Estimates for ideal, clean interfaces

Q: What does ML-r2SCAN+rVV10 give for hexagonal NbSe₂(0001)/tetragonal TaO₂(110)?
A: The work of interfacial separation is 0.57 J m⁻².

Task: estimate the ML-r2SCAN+rVV10 result for P63/mmc NiSb(0001) on P42/mnm MoO2(001).
Answer: work of interfacial separation 2.42 J m⁻²